# Approximate values from a learned model for known or invented materials (not first-principles results)

Ca2Pd3Zn (space group Fmmm)
functional: ML-DFT-r2SCAN
estimated band gap with spin-orbit coupling: 0.0 eV